ML estimates:

Dion–Jacobson rubidium calcium tantalate
functional: ML-r2SCAN meta-GGA
remark: without LO-TO splitting
ω_max(Γ): 944 cm⁻¹

Ta2AlLiO5 in P-6c2
functional: ML-r2SCAN meta-GGA
remark: without LO-TO splitting
ω_max(Γ): 791 cm⁻¹

HgPuCsSe3 in Cmcm
functional: ML-HSEsol
remark: without LO-TO splitting
ω_max(Γ): 188 cm⁻¹

SrLa4Ti4O15 in R-3
functional: ML-r2SCAN meta-GGA
remark: without LO-TO splitting
ω_max(Γ): 782 cm⁻¹